Properties predicted by machine learning for possibly hypothetical materials

Calculations on BaOsTeO6 in P321 with ML-r²SCAN yield a hole mass of 4.4 m_e.